Estimated by a model fitted to DFT

polar orthorhombic hafnium(IV) oxide, vanadium hopping between interstitial positions, q = +3
functional: ML-predicted r2SCAN meta-GGA
migration barrier: 2.55 eV

α-Al2O3 (R-3c), Ta_Al substitution paired with an extra, interstitial carbon atom
functional: estimated HSE06
binding energy of the complex formed via Ta_Al(0) + C_i(-2) → Ta_Al–C_i(-2): 1.94 eV

monoclinic ZrO2 (P21/c), single W atom replacing Zr immediately neighbouring the In-on-Zr substitution
functional: ML-HSE06
remark: shallow levels aren't counted
depth of the +2/+1 level below the CBM: 4.96 eV

Ta (Im-3m), vacancy-mediated Mg diffusion, bcc, on Ta's site, paired with a vacancy of Ta
functional: surrogate r2SCAN
migration enthalpy: 0.82 eV

alpha-quartz SiO2 (P3221), nearest-neighbor pair of a lithium atom at an interstitial site and an extra, interstitial copper atom
functional: ML-predicted HSE06
binding energy (positive if they attract) (Fermi level at mid-gap): -0.99 eV

litharge-type SnO, one Li atom in place of a host Sn atom directly beside one Fe atom in place of a host Sn atom
functional: surrogate HSE06
charge-conserving binding energy for Fe_Sn(0) + Li_Sn(-1) → Fe_Sn–Li_Sn(-1): 0.1 eV

rutile SnO2 (P42/mnm), K on Sn's site next to interstitial C
functional: estimated HSE06
remark: shallow levels aren't counted
depth of the +1/-1 level below the CBM: 0.56 eV

bulk hexagonal BN, Cu in interstitial configuration carrying total charge +2
functional: ML-estimated r2SCAN
migration enthalpy: 0.29 eV